* LiMnOsO6 (C2): ML-r²SCAN formation energy -1.5 eV per atom
* Im-3m Fe(110) on Pnma ScAlO3(110), fit 3: ML-r2SCAN+rVV10 (remark: this method failed a lab check) work of separation 1.8 J/m²
* Li2LuHf4Si3N11 (011) surface (Pnma): ML-r2SCAN+rVV10 ionization potential 4.7 eV
* Rb24Pr7YSb16O48 (P-3m1): ML-r²SCAN (remark: 4f levels left out) predicted band gap 3.3 eV
* C6H14N4 (P21/c): ML-r2SCAN+rVV10 formation energy -0.1 eV per atom
* LaNi2Al (P63/mmc): ML-r²SCAN formation energy -0.5 eV per atom
* ZnIn2GeP4 (I-4): ML-r2SCAN+rVV10, quasi-harmonic to first order mean linear thermal expansion at 300 K by r2SCAN 5 10⁻⁶/K
* Bi2Se3 monolayer/Ga(010) interface: ML-r2SCAN+rVV10 unrelaxed work of separation 1.0 J/m²
* amorphous Ta53Si47 oxynitride with 34% N: ML-r²SCAN (remark: a learned potential made the glass) formation energy -2.2 eV/atom
* C9H10N2OS (C2221): ML-r²SCAN static dielectric constant 3.9
* Ti(0001) on CaZrO3(001) (orthorhombic perovskite structure): ML-r2SCAN+rVV10 with HSE06 band edges electron barrier 0.8 eV
* Cr(110)/olivine-type BeAl2O4(101) interface: ML-r2SCAN+rVV10 with HSE06 band edges electron barrier 4.0 eV